Li2O2 in R3m | ML-r2SCAN meta-GGA | valence-band hole effective mass: 2.75 m_0
EuHfF7 in P21/m | ML-r²SCAN+rVV10 | formation energy per atom: -3.92 eV atom⁻¹